According to ML-r²SCAN+rVV10, La3ScSe4 (space group Cmmm, orthorhombic) has a bare plasma frequency ωpl of 4.84 eV.